Machine-learning estimates for materials that may not exist (not calculations):

Compound & Symmetry & Theory & High-frequency dielectric constant ε$_∞$ \\
\hline
MnH26C16N6O10 & P-1 & ML-hybrid DFT (HSE06) & 2.64 \\